compound & symmetry & system & theory & IP [eV] \\
\hline
GaP(11-20) surface & P6₃mc & from the bulk band edges & ML-HSE06 & 5.59 \\
K₄CdF₆(11-26) surface & R-3c & from the bulk band edges & ML-r²SCAN+rVV10 & 6.26 \\